Approximate values: calculated results with some random noise added.

With approximate r2SCAN, the ΔE_m for 3D migration for Co interstitial migration in rock-salt MgO (Fm-3m, neutral charge state, unpaired electrons: 1) is 0.01 eV.
The ΔE_m for 3D migration that approximate HSE06 assigns to As interstitial migration in zinc-blende GaP (F-43m, 1+ charge state) is 1.01 eV.
For Ta interstitial migration in β-Si3N4 (P63/m, 2+ charge state, unpaired electrons: 3), we find the approximate HSE06 energy barrier for migration along [0 0 1] to be about 1.71 eV.
The entry for Mn migration by the interstitial mechanism in ZnTe (F-43m, zinc-blende, charge +2, unpaired electrons: 5) records the approximate HSE06 ΔE_m for 3D migration as about 0.60 eV.
Note on Fe migration by the interstitial mechanism in Al2O3 (C2/m, θ-phase, charge +3, unpaired electrons: 5): energy barrier for migration along [0 1 0] with approximate HSE06 is 0.2 eV.
